Surrogate-model predictions

- P4/mbm RbAlF₄(100) on top of 6H SiC(0001)B: ML-r²SCAN+rVV10 work of separation 1.09 J/m²
- P4/mmm CoPt(101) on top of P4/nmm LaOCl(001): ML-r²SCAN+rVV10 (remark: this method failed a lab check: work of separation) work of separation 0.47 J/m²
- Im-3m Cs(100) on top of Fd-3m LaPt₂(100): ML-r²SCAN+rVV10 work of separation 1.01 J/m²
- P21/c MoO2(010) on Pmc21 AlInN2(010) [wurtzite (10-10)]: ML-r²SCAN+rVV10 (remark: this method failed a lab check: work of separation) work of separation 1.3 J/m²
- I4/mcm Nb₅Si₃(100) on top of Fm-3m MgS(100): ML-r²SCAN+rVV10 (remark: this method failed a lab check: work of separation) work of separation 1.59 J/m²
- P4/mmm TiAlN2(001) [rock salt (100)] on P4/nmm PrSF(001): ML-r²SCAN+rVV10 (remark: this method failed a lab check: work of separation) work of separation 1.33 J/m²
- Fm-3m TaC(100) on top of P6₃/mmc Dy(0001): ML-r²SCAN+rVV10 work of separation 2.84 J/m²
- P-6m2 WC(10-10) on top of Pm-3m SrTl(111): ML-r²SCAN+rVV10 work of separation 2.02 J/m²
- P4132 Mo3Al2C(100) on Fm-3m Pb(100): ML-r²SCAN+rVV10 work of separation 2.07 J/m²
- Pm-3m LaCd(100) on top of Fm-3m LuS(100): ML-r²SCAN+rVV10 work of separation 1.89 J/m²
- P6/mmm VB₂(10-11) on top of P6₃/mmc Ru(10-11): ML-r²SCAN+rVV10 work of separation 4.56 J/m²
- P6/mmm NbB₂(0001) on top of C2/m CuNbO₃(021): ML-r²SCAN+rVV10 (remark: this method failed a lab check: work of separation) work of separation 3 J/m²